Machine-learning estimates, not calculations

surrogate r²SCAN+rVV10 run on cubic Ni₃Ge(110)/cubic CaO(100) (remark: this method failed a lab check: work of separation) finished: work of separation = 1.99 J/m²